crystal & space group & case & method & result \\
\hline
LaBi2O4Br & P4/mmm & at 300 K & ML-DFT-r2SCAN & isotopically pure lattice thermal conductivity 5.5 W/(m K) \\
Na2Li2MoO5 & Cc & at 300 K & ML-r2SCAN+U & isotopically pure lattice thermal conductivity 2.46 W/(m K) \\
tetragonal BaCuO10Si4 & P4/ncc & at 300 K & ML-DFT-r2SCAN & isotopically pure lattice thermal conductivity 1.48 W/(m K) \\
orthorhombic AlGaSe5Sr2 & Cmc2_1 & temperature: 300 & ML-r2SCAN+rVV10 & mean lattice thermal conductivity with one isotope of each element at 300 K by the Boltzmann equation in r2SCAN 1.29 W/(m K) \\
rhombohedral O6Rh2Zn3 & R-3c & at 300 K & ML-DFT-r2SCAN & isotopically pure lattice thermal conductivity 8.1 W/(m K) \\
Fe2SBr2 & Pc & - & ML-r2SCAN+rVV10 & mean lattice thermal conductivity with one isotope of each element at 300 K by the Boltzmann equation in r2SCAN 1.49 W/(m K) \\
monoclinic MnSe3Zr & P2_1/m & at 300 K & ML-r2SCAN+rVV10 & isotopically pure lattice thermal conductivity 2.01 W/(m K) \\
orthorhombic ordered ZnTe0.8S0.2 & Imm2 & - & ML-r2SCAN+rVV10 & mean lattice thermal conductivity with one isotope of each element at 300 K by the Boltzmann equation in r2SCAN 9.7 W/(m K) \\
orthorhombic AsNaSb3Si & Pnma & temperature: 300 & ML-DFT-r2SCAN & mean lattice thermal conductivity with one isotope of each element at 300 K by the Boltzmann equation in r2SCAN 0.88 W/(m K) \\
monoclinic Ba2InO6Sb & C2 & at 300 K & ML-DFT-r2SCAN & isotopically pure lattice thermal conductivity 2.75 W/(m K) \\
rhombohedral ordered GaSe0.25S0.75 & R3m & at 300 K & ML-DFT-r2SCAN & isotopically pure lattice thermal conductivity 19.7 W/(m K) \\
orthorhombic ClCoO & Pmmn & at 300 K & ML-r2SCAN+U+rVV10 & isotopically pure lattice thermal conductivity 27.1 W/(m K) \\
orthorhombic BCCl2NSr3 & Pnma & at 300 K & ML-DFT-r2SCAN & isotopically pure lattice thermal conductivity 1.87 W/(m K) \\
monoclinic NiP2S6Zn & P2_1/c & at 300 K & ML-r2SCAN+rVV10 & isotopically pure lattice thermal conductivity 3.08 W/(m K) \\
rhombohedral Cr3GaS8Zn2 & R-3m & at 300 K & ML-r2SCAN+rVV10 & isotopically pure lattice thermal conductivity 14.2 W/(m K) \\
orthorhombic As2BeSi & Cmcm & at 300 K & ML-r2SCAN+rVV10 & isotopically pure lattice thermal conductivity 85 W/(m K) \\
orthorhombic ClNaO3Se & Pnma & at 300 K & ML-DFT-r2SCAN & isotopically pure lattice thermal conductivity 0.88 W/(m K) \\
orthorhombic Ba3O15Si4Ti2 & Pna2_1 & temperature: 300 & ML-DFT-r2SCAN & mean lattice thermal conductivity with one isotope of each element at 300 K by the Boltzmann equation in r2SCAN 1.78 W/(m K) \\
cubic Ca3CdSe4 & Pm-3m & at 300 K & ML-r2SCAN+rVV10 & isotopically pure lattice thermal conductivity 5.7 W/(m K) \\
Fr3PaS4 & Cmmm & - & ML-DFT-r2SCAN & mean lattice thermal conductivity with one isotope of each element at 300 K by the Boltzmann equation in r2SCAN 0.85 W/(m K) \\
monoclinic B12CaH12 & C2/c & at 300 K & ML-DFT-r2SCAN & isotopically pure lattice thermal conductivity 1.33 W/(m K) \\
Al4GeSnAs4 & R3m & temperature: 300 & ML-DFT-r2SCAN & mean lattice thermal conductivity with one isotope of each element at 300 K by the Boltzmann equation in r2SCAN 52 W/(m K) \\
tetragonal Be2Ga2O7Sn & P-42_1m & at 300 K & ML-DFT-r2SCAN & isotopically pure lattice thermal conductivity 14.6 W/(m K) \\
Ba3YPtRuO9 & C2/m & at 300 K & ML-DFT-r2SCAN & isotopically pure lattice thermal conductivity 1.92 W/(m K) \\